At the ML-r²SCAN level, TaCs7P4 [No. 31] shows a formation energy of -0.60 eV/atom. According to an ML model of a dielectric-dependent hybrid+SOC, BaTiO3/NaTaO3 grown on SrTiO3(001) (remark: this method failed a lab check) has a barrier height for electrons going from BaTiO3 to NaTaO3 of 0.53 eV. At the ML-HSE06 level, gadolinium vanadate [No. 88] shows a high-frequency dielectric constant of 4.41. According to ML-r²SCAN+rVV10, the (10-11) surface of Y3MgAu4 [R-3m] has a surface energy per unit area of 1.32 J/m². At the ML-r²SCAN level, ZnGd(211) [No. 123] shows a work function of 3.26 eV. At the ML-r²SCAN with HSE06 band edges level, B on C's site in C [Fd-3m] (remark: further charges may be stable) shows a (0/−1) CTL above the VBM of 0.64 eV. According to ML-r²SCAN, TaNa2PN4 [No. 82] has a hole effective mass mh* of 2.12 mₑ. According to ML-r²SCAN+rVV10, a bilayer of ZrTiTe4 (remark: this method failed a lab check) has an ideal work of separation of 0.343 J/m². At the ML-r²SCAN level, Ta9Te8 [No. 1] shows an estimated band gap of 0.00 eV. According to ML-r²SCAN, titanium diarsenide [No. 115] has an estimated band gap of 0.00 eV. At the ML-r²SCAN+U level, Li8FeO6 [P-1] (at 300 K) shows an isotopically pure κph of 4.6 W/m-K. According to ML-r²SCAN+rVV10, HfNa2GeO5 [No. 36] has an electron effective mass of 0.45 mₑ. At the ML-r²SCAN level, Bi2ZnSr(116) [No. 139] shows a surface energy per unit area of 0.48 J/m². At the ML-r²SCAN level, Au3FeCu4 [C2/m] shows an estimated band gap of 0.00 eV. At the ML-r²SCAN+rVV10 level, a-Ga50Te50 (at.%) (remark: a learned potential made the glass) shows a mass per unit volume of 5.26 g/cm3. According to an ML model of the study of adsorption in HSE06+D4 (starting from r²SCAN's structures), NH4AlGeO4(101) [No. 9] has a HSE06+D4 adsorption energy of hydrogen of 0.12 eV. According to ML-r²SCAN, RaLuSn4N7 [P63mc] has an estimated band gap of 1.06 eV. At the ML-r²SCAN level, W2GaLiSe8 [No. 13] shows a hole effective mass mh* of 1.18 mₑ. At the ML-r²SCAN level, ZnAu2Sr6(111) [No. 69] shows a work function of 2.58 eV. At the ML-r²SCAN level, BaCaSiTe2S2 [P63] shows a shear modulus of elasticity of 16.3 GPa. According to ML-r²SCAN+rVV10, the interface between Li(110) and KMgF3(110) (remark: this method failed a lab check) has a work of separation W_sep of 0.65 J/m². According to ML-r²SCAN+rVV10, BiSbSe4 [No. 142] has a hole effective mass mh* of 0.89 mₑ. At the ML-r²SCAN+rVV10 level, TaPdBaKO6 [No. 58] shows a formation energy of -2.35 eV/atom. At the ML-r²SCAN level, a neutral O vacancy in BiSc2O6 [Pnma] (O-rich) shows a formation energy E_f of -0.40 eV. According to ML-r²SCAN with HSE06 band edges, a Se atom occupying an As lattice site in Al3InAs4 [No. 215] (under the most favorable growth conditions for the defect) (remark: further charges may be stable) has a defect formation energy with EF halfway between the VBM and CBM of 0.41 eV. According to ML-r²SCAN with hybrid band edges, the a-Si0.7Sr0.3O1.7/1L WS2 interface (remark: a learned potential made the glass; this method failed a lab check) has an electron barrier height of 2.73 eV. According to ML-r²SCAN, Pt2Pd7Fe9Hf3 [No. 217] has a Drude plasma energy ħΩ_p of 2.89 eV. At the ML-r²SCAN level, BeB9O16H3 [No. 1] shows an electron effective mass of 0.63 mₑ. According to ML-r²SCAN+rVV10, amorphous In97C3 at 2.349 g/cm³ (remark: a learned potential made the glass) has a Young's modulus of 54 GPa. At the ML-r²SCAN with HSE06 band edges level, the CoAl/ZnSe(110) contact (remark: this method failed a lab check) shows an electron injection barrier of 0.74 eV. According to ML-r²SCAN+rVV10 with HSE06 band edges, hexagonal MoTe2(0001)/monoclinic In2Si2O7(010) has a barrier height for holes going from MoTe2 to In2Si2O7 of 2.04 eV. According to ML-r²SCAN, SnAl12Ba5O24 [No. 143] (at 300 kelvin) has an isotopically pure κph of 1.94 W/m-K.